Estimates, from a fitted model

Columns: ML-estimated linear coefficient of thermal expansion [ppm/°C]; ML-estimated coefficient of thermal conductivity [W/(cm K)]; ML-estimated volume per atom [Å³]
LaEu₃NiPt₆ (R-3c, rhombohedral): 12.0, 0.096, 19.72
Hf₂BiSe: 10.1, 0.087, 22.1
Cs₆Si₃As₂W₃O₂₀: 17.9, 0.0118, 17.61
KRhW2O8 (C2/c): 12.8, 0.0260, 14.12
Ta₀.₆Br₀.₄: 13.5, 0.054, 21.7
Tm₀.₅Er₁.₅O₂Se (P-3m1, trigonal): 10.5, 0.0479, 16.84
La₃TaO₇: 9.9, 0.0132, 14.93
Au₀.₈Pd₀.₂: 13.7, 1.98, 16.39
Ba₂LuNbO₆: 7.5, 0.0344, 14.69
RbAsO₃: 28.6, 0.0218, 17.48
Y₆Mn₃V₂O₁₇: 8.8, 0.0250, 12.11
Na₄S₃SeO₁₄: 26.6, 0.0142, 13.00
Sr₁₀YB₇O₂₂: 12.2, 0.0164, 13.68
Y₆ZrIr₆O₂₃: 6.6, 0.0308, 11.97
Sr₂Ca₃ErNb₇O₂₄: 9.3, 0.0126, 13.03
K₂Li₄Co₂O₅: 21.2, 0.0212, 12.83